Estimates, from a fitted model

Columns: ML-estimated electron affinity [electron-volts]; ML-estimated static dielectric constant
Sb<sub>2</sub>H<sub>18</sub>C<sub>2</sub>N<sub>5</sub>F<sub>11</sub> | 2.78, 5.1
Cs<sub>2</sub>NaBiCl<sub>1.44</sub>I<sub>4.56</sub> (Fm-3m) | 2.78, 11
NaPdCl3 | 4.57, 6.0
Zn<sub>3</sub>Dy<sub>2</sub>P<sub>4</sub>S<sub>16</sub> | 3.60, 10
CH<sub>5</sub>N<sub>2</sub>GeBr<sub>3</sub> | 3.46, 4.8
Hf<sub>0.97</sub>Se<sub>0.04</sub>Te<sub>1.96</sub> | 4.65, 31
K<sub>5</sub>Cd<sub>4</sub>Sn<sub>5</sub>H<sub>4</sub>S<sub>17</sub>Sb | 3.51, 12
Na2AgGe3O3N3 | 3.08, 8
Li<sub>3</sub>TcO<sub>3</sub>F<sub>4</sub> | 4.42, 6.6
barium zirconium selenide | 4.10, 57
BaCu<sub>2</sub>GeTe<sub>4</sub> | 4.12, 14
RuS<sub>1.72</sub>O<sub>0.2</sub> | 4.60, 17
SnH<sub>5</sub>CI<sub>2.5</sub>Br<sub>0.5</sub>N<sub>2</sub> | 3.93, 7.1
Sr<sub>3</sub>In<sub>2</sub>N<sub>4</sub> | 2.43, 18
silver monohydride | 3.40, 17
Zn<sub>1.01</sub>Sn<sub>0.99</sub>N<sub>2</sub> | 4.76, 12
GaSn<sub>4</sub>HgH<sub>6</sub>Cl<sub>9</sub> | 3.19, 9
SeF4 | 3.70, 7.0
BaCo<sub>2</sub>SiSe<sub>4</sub> | 3.92, 14
Rb<sub>3</sub>Ga<sub>3</sub>Sb<sub>2</sub>P<sub>2</sub> | 2.15, 12
K<sub>5</sub>Cd<sub>4</sub>Si<sub>5</sub>S<sub>17</sub>H<sub>4</sub>N | 2.80, 8
Cs<sub>3</sub>P | 0.57, 13
LaH<sub>6</sub>ZnSnBr<sub>3</sub> | 2.65, 10
BaCdC<sub>4</sub>N<sub>4</sub>O<sub>4</sub> | 1.68, 7.1